Estimates, from a fitted model

For each compound: ML-estimated formation enthalpy [eV atom⁻¹]; ML-estimated melting point [kelvins]
Na₀.₂K₀.₈Sn (I4₁/acd, No. 142) | -0.31 763
K6La2B10O21 | -2.79 1233
GePd3 | -0.49 1407
Rb₄Eu₉CdF₃₃ | -3.82 1199
CoO₃ | -0.63 579
Ba4Si7Ag2O19 | -2.99 1509
HfC₀.₈₉₃Sn₀.₀₄₇ | -1.07 3676
Sc₀.₀₁Sm₀.₉₉VO₄ | -3.18 2049
SrCBrO | -1.96 1039
Ni3Au | 0.00 1484
S4N7O6 | -0.03 273
Gd3Zr2AlO10 | -3.78 2409
DyB₃N₄ | -1.35 1923
Tm₀.₇Ga₀.₃P₅ | -0.48 1160
CuPSe₂ | -0.16 767
Zn₂SnH₂Se₅ | -0.48 871